Surrogate-model predictions for possibly hypothetical materials.

According to ML-DFT (r2SCAN), the (101̄1) face of rhombohedral Al₇Ba₃Mg₂ [R3̄m] has a workfunction of 2.44 eV. According to ML-DFT (r2SCAN), InW/ZrO₂, with 4.5 O/nm² at the interface (remark: a learned potential made the glass) has a work of separation with slabs frozen at the interface geometry of 2.21 J/m2. According to ML-r2SCAN+rVV10, trigonal Ag₅S₂Sb₆Te₁₃ [P3̄m1] has a G of 16.7 GPa. At the ML-r2SCAN+rVV10 with HSE06 band edges level, MoSSe monolayer (S side down)/Td-MoTe₂ (remark: this method failed a lab check) shows a Schottky barrier height for electrons of 0.42 eV. At the ML-HSE06+SOC level, the InP–GaAs₁₋ₓPₓ (x = 0.1875) heterointerface, coherently strained to (001)-oriented GaAs (remark: this method failed a lab check) shows a conduction band offset (GaAs₀.₈₁₂₅P₀.₁₈₇₅ relative to InP) of 0.24 eV. According to ML-r2SCAN and HSE06, tetragonal Ba₂F₂Mn₂OS₂ [I4/mmm] has an electronic dielectric constant of 4.24. At the ML-DD-r2SCANH with spin-orbit coupling level, monoclinic Ge₃S₁₂Sc₂Y₂ [Cc] shows an estimated bandgap energy of 3.40 eV. According to ML-hybrid DFT (HSE06), orthorhombic F₁₀K₃Pr₂Tl [Pmna] has an electronic dielectric constant of 2.31. At the ML model of a dielectric-dependent hybrid+SOC level, K0.5Na0.5TaO3/PbSnO3 on Ba0.5Pb0.5ZrO3(001) (remark: this method failed a lab check) shows a valence band offset (K₀.₅Na₀.₅TaO₃ relative to PbSnO₃) of -0.25 eV. At the ML-r2SCAN+rVV10 with HSE06 band edges level, Pm-3m NiAl(110) on P2/c InTaO4(110) (remark: this method failed a lab check) shows a Schottky barrier height for electrons of 1.52 eV. At the ML-hybrid DFT (HSE06) level, ZnCdS2 [Pna21] shows an electronic dielectric constant of 5.13. According to ML-r2SCAN+rVV10 with HSE06 band edges, the interface between Cu(001) and Ca-ended orthorhombic perovskite-structured CaTiO₃(010) has a Schottky barrier height for electrons of 0.96 eV. At the ML-DFT (r2SCAN) level, H in Ni at 800 K shows a free energy of grain boundary segregation of -0.27 eV. According to ML-DFT (r2SCAN), tetragonal GaN₂Ni₇ [P4/mmm] has a formation energy of -0.11 eV atom⁻¹. According to ML-DFT (r2SCAN), the (111) face of cubic O₃Ru₅ [Im3̄m] has a γ_surf of 1.49 J/m2. At the ML-hybrid DFT (HSE06) level, a Te-on-Al antisite in orthorhombic Al₂SeTe₂ [C222₁] (remark: further charges may be stable) shows a (+/0) thermodynamic transition level above the valence band edge of 0.80 eV. At the ML-r2SCAN+rVV10 with HSE06 band edges level, HfN(100) [Fm3̄m] on SnO(001) [P4/nmm] (remark: this method failed a lab check) shows a Schottky barrier height for electrons of -0.30 eV. According to ML-DFT (r2SCAN), the (101̄4) face of rhombohedral Bi₆O₁₂Os [R3] has a workfunction of 4.30 eV. According to an ML model of a dielectric-dependent hybrid+SOC, the NaSbO₃–LaAlₓLu₁₋ₓO₃ (x = 0.75) heterointerface, coherently strained to (001)-oriented LSAT (remark: this method failed a lab check) has a conduction band offset (LaAl₀.₇₅Lu₀.₂₅O₃ relative to NaSbO₃) of 3.32 eV. According to ML-r2SCAN+rVV10, Fm-3m PtSn2(111) on Pnma Ni2Si(001) (remark: this method failed a lab check) has an interface separation energy of 2.16 J/m2. According to ML-DFT (r2SCAN), tetragonal Be₃H₈Li₂Sc₃Ti₂ [P4/mmm] has a formation energy of -0.41 eV atom⁻¹. At the ML-DFT (r2SCAN) level, hexagonal KO₈TmW₂ [P6₂22] shows a formation energy of -2.76 eV atom⁻¹. At the ML-DFT (r2SCAN) level, orthorhombic Mg₂O₃Zn [Imm2] shows a G of 48.6 GPa. At the ML model of a dielectric-dependent hybrid+SOC level, the KₓAg₁₋ₓSbO₃ (x = 0.5)–YAlO₃ heterointerface, coherently strained to (001)-oriented KTaO₃ (remark: this method failed a lab check) shows a valence band offset (K₀.₅Ag₀.₅SbO₃ relative to YAlO₃) of 0.62 eV. According to ML-DFT (r2SCAN), the (110) face of monoclinic N₆Sr₅Zr₂ [C2/c] has a γ_surf of 0.95 J/m2. According to ML-DFT (r2SCAN), the (112̄) face of monoclinic B₂BaO₅Sr [P2₁/c] has a γ_surf of 0.64 J/m2. At the ML-r2SCAN+rVV10 level, a-(HfO₂)₀.₇₈(Nb₂O₅)₀.₂₂ (remark: a learned potential made the glass) shows a Young's modulus of 120 GPa. At the ML-r2SCAN+rVV10 level, the SnO₂(100) [P4₂/mnm]/GdAlO₃(001) [Pnma] interface (remark: this method failed a lab check) shows an interface separation energy of 2.85 J/m2. At the ML-DFT (r2SCAN) level, monoclinic Cu₂GeMgS₃Te [Cm] shows a low-frequency dielectric constant of 10.4. At the ML-HSE06+SOC level, the HgₓMg₁₋ₓS (x = 0.125)–GaAs₁₋ₓPₓ (x = 0.25) heterointerface, coherently strained to (001)-oriented GaAs (remark: this method failed a lab check) shows a valence band offset (Hg₀.₁₂₅Mg₀.₈₇₅S relative to GaAs₀.₇₅P₀.₂₅) of -1.97 eV. At the ML-HSE06+SOC level, the In₀.₅Al₀.₀₆₂₅Ga₀.₄₃₇₅As–InP heterointerface, coherently strained to (110)-oriented InAs (remark: this method failed a lab check) shows a conduction band offset (InP relative to In₀.₅Al₀.₀₆₂₅Ga₀.₄₃₇₅As) of 0.31 eV. According to ML-r2SCAN+U, rhombohedral CrLi₂O₈Tc₃ [R3] has a G of 74 GPa.